Crystal; Symmetry; System; Method; Remark; Result
AlC4LiSi3; Pmn2_1; -; ML-HSEsol; -; ε(0) 11.5
AsBiGeO6; P312; (11-22) slab; ML-r2SCAN; -; surface formation energy 0.90 J/m2
AlClF9K2Na; R-3m; at 300 K; ML-r2SCAN; -; isotopically pure κ_ph 1.07 W/mK
Se14Ta3Ti6Zr2; P1; -; ML-r2SCAN; -; bulk modulus B 84 GPa
AlNb3Sc4; R-3m; -; ML-r2SCAN; -; estimated bandgap energy 0.00 eV
Ba2Ti4O9F2; C2/m; Ti vacancy; ML-HSE06; further charges may be stable; ε(−/0) − E_v 1.57 eV
PdSnTa; Pnma; (201) slab; ML-r2SCAN; -; work function Φ 4.45 eV
La2MnGaSe5; Cmc21; -; ML-r2SCAN+rVV10; -; plasma frequency 1.45 eV
cubic NbRuSb(100) on rhombohedral MgAl2Se4(0001); -; -; ML-r2SCAN+rVV10; this method failed a lab check; work of separation 0.63 J/m2
CaSiSr; Pnma; Ca-site La; ML-HSE06; further charges may be stable; ε(0/+) − E_v 0.83 eV
Tl2Cd3Te4; P-3m1; (10-10) surface; ML-r2SCAN+rVV10; -; surface formation energy 0.37 J/m2
Ge2LaRh2; I4/mmm; -; ML-r2SCAN; -; bulk resistivity at room temperature 25.1 μΩ·cm
Bi2Ga12O27Sr6; R3; -; ML-r2SCAN; -; bulk modulus B 83 GPa
BiDyNi; F-43m; (100) slab, from the bulk band edges; ML-HSE06; 4f levels left out; IP 3.61 eV
MnO4W; Cmcm; at 300 K; ML-r2SCAN+U; -; isotopically pure κ_ph 3.8 W/mK
amorphous Si66B34 oxynitride with 10% N; -; -; ML-r2SCAN; a learned potential made the glass; static dielectric constant ε_0 3.91
SnSe(100) (Pnma)/orthorhombic Ca3VN3(100); -; -; ML-r2SCAN+rVV10 with HSE06 band edges; -; valence band offset (SnSe relative to Ca3VN3) -0.18 eV
Rh3Ti4; R-3; (10-14) slab; ML-r2SCAN; -; work function Φ 3.78 eV
Al2AuFe3; P4/mmm; (103) slab; ML-r2SCAN; -; work function Φ 4.62 eV
AlPb3Zr5; P6_3/mcm; (10-10) slab; ML-r2SCAN; -; work function Φ 4.21 eV
junction between SrSnO3 and KTaO3, strained to Ca0.5Pb0.5Sn0.5Ti0.5O3 (001); -; -; an ML model of a dielectric-dependent hybrid + SOC; this method failed a lab check; conduction band offset (KTaO3 relative to SrSnO3) -0.41 eV
monolayer Bi2Te3 on Tl(10-10); -; -; ML-r2SCAN+rVV10; -; unrelaxed W_sep 0.45 J/m2
La6Hf2Pd5Au12; P-421m; (101) surface; ML-r2SCAN; -; surface formation energy 1.06 J/m2
O6Pt2Rb2Zn; C2/m; -; ML-HSE06; -; ion-clamped dielectric constant 4.23
junction between KTaxNb1−xO3 (x = 0.5) and LaAlO3, strained to PbTiO3 (001); -; -; an ML model of a dielectric-dependent hybrid + SOC; this method failed a lab check; valence band offset (KTa0.5Nb0.5O3 relative to LaAlO3) -0.10 eV
Dy5Ga6Mo2O24Zn3; Pbcm; (230) slab, from the bulk band edges; ML-r2SCAN; 4f levels left out; IP 4.92 eV
LaNbGe2Mo4; I41/amd; -; ML-r2SCAN; -; modulus of elasticity in shear 67 GPa
a-Y2O3–SiO2–Al2O3 (45.6 mol% Y2O3, 40 mol% SiO2, 14.4 mol% Al2O3); -; -; ML-r2SCAN; a learned potential made the glass; estimated bandgap with tail states 4.43 eV
AgF6Tl3; Fm-3m; -; ML-r2SCAN; -; electron effective mass 1.19 m₀
Pb4Rh; I4/mmm; -; ML-r2SCAN; -; E_form -0.04 eV atom⁻¹
HfO2 with a crystalline Ti3YN4 overlayer; -; -; ML-r2SCAN; "a learned potential made the glass; this method failed a lab check"; effective workfunction Φ_eff 3.54 eV
HfO4Sr2; P4_2/ncm; O-site Se; an ML model of the study of a defect (r2SCAN, against HSE06's band edges); further charges may be stable; defect formation energy E_f (E_F at midgap, most favorable chemical potentials) 1.79 eV